crystal & space group & case & theory & remark & result \\
\hline
monolayer α-In2Se3 (octahedral In down) on Ni(100) & - & - & ML-r²SCAN+rVV10 with HSE06 band edges & this method failed a lab check & Schottky barrier Φ_n 0.0 eV \\
Cs5YV2O8Te & P6_3/mmc & - & ML-r2SCAN & - & modulus of rigidity 17 GPa \\
Pt3Sc on top of amorphous ZrO2, with 2 O/nm² at the interface & - & - & ML-r2SCAN & a learned potential made the glass & unrelaxed work of adhesion 3.5 J m⁻² \\
iridium (Ir) & Fm-3m & dilute Mn solute & ML-r2SCAN & - & solution energy E_sol (elemental solute reference) -0.9 eV \\
K3CeNp2Se6 & C2/m & - & ML-DD-r²SCANH with spin-orbit coupling & - & predicted band gap 2.0 eV \\
SrAg2Ga2 & P4/nmm & - & ML-r2SCAN & - & formation energy from the elements -0.3 eV/atom \\
Ni with Si in solid solution (850 K) & - & - & ML-r2SCAN & - & ΔG_seg at grain boundaries -0.4 eV \\
crystalline OsRu on amorphous ZrO2 & - & - & ML-r2SCAN & a learned potential made the glass; this method failed a lab check & effective work function (EWF) 4.6 eV \\
La3SbO7 & C2221 & - & ML-r2SCAN & without LO-TO splitting & highest phonon wavenumber at q = 0 (without LO–TO splitting) 743 cm^-1 \\
Sc2TiSe6 & C2/m & - & ML-HSE06 & - & predicted band gap 0.2 eV \\
silver thioarsenate (Ag3AsS4) & I-42m & (001) slab & ML-r2SCAN & - & ionization potential (IP) 5.5 eV \\
Zr4Sc2SiC2 & P2/m & - & ML-PBEsol & - & ρ(300 K) 70 μΩ·cm \\